Approximate values from a learned model.

[ML-r2SCAN+rVV10] Rh(001) on top of Ta₂O₅(111) (B-type pentoxide structure) (remark: this method failed a lab check): min(W_sep, 2γ_metal) = 1.44 J/m2
[ML-r2SCAN+rVV10] Pd(001) on top of Si-terminated W₅Si₃(110) (W5Si3 structure) (remark: this method failed a lab check): min(W_sep, 2γ_metal) = 3.97 J/m2
[ML-r2SCAN+rVV10] Al(111) on top of Ta-terminated Ta₂N(0001) (ε-Fe2N structure) (remark: this method failed a lab check): min(W_sep, 2γ_metal) = 2.01 J/m2
[ML-r2SCAN+rVV10] Zr(0001) on top of CeO₂(111) (fluorite structure) (remark: this method failed a lab check): min(W_sep, 2γ_metal) = 3.01 J/m2